Estimated by a model fitted to DFT

We ran ML-r²SCAN+rVV10 on Nb$_5$Si$_3$ (100) [I4/mcm]/TiGe$_2$ (111) [Fddd] and found that its ideal work of separation (W$_{sep}$) is 3.48 J/m2.
When Cs$_2$HgO$_2$ (001) [I4/mmm]/Te (10$\bar{1}$0) [P3$_1$21] is calculated with ML-r²SCAN+rVV10, the ideal work of separation (W$_{sep}$) is 0.27 J/m2.